# Approximate values from a learned model for real and hypothetical materials (not calculations)

Compound	Symmetry	Theory	Hole eff. mass [mₑ]
LiBaLuO3	Cmcm	ML-r2SCAN	2.10
MgPd2F8	C2	ML-r2SCAN	4.4
K2Li2GeO4	P-1	ML-r2SCAN	7.3
Na4CrMoO8	P4/nbm	ML-r2SCAN	7.6
CsInCo2Br8	P1	ML-r²SCAN+U+rVV10	8.9
Na2Sb(TeO4)F3	P2_1	ML-r2SCAN	7.4
MgGe2Se5	C2	ML-r²SCAN+rVV10	0.97
Tl2BiUS4	P2/m	ML-r²SCAN+rVV10	6.2
Er2Ge5B2N2O21	P1	ML-r²SCAN+rVV10	17.0
Al2ZnGa2TeAs4	P-1	ML-r2SCAN	0.47
Ge8H9NO9Zn	P-1	ML-r²SCAN+rVV10	4.8
BaSn2(BO3)2	P-1	ML-r2SCAN	1.60
NaHoMn3TeS10	P-1	ML-r²SCAN+rVV10	2.19
BaCu3SbO5	C2/m	ML-r2SCAN	3.4
sodium chlorate	Pmn2_1	ML-r2SCAN	5.9
Rb2SnW3O12	R-3m	ML-r2SCAN	2.88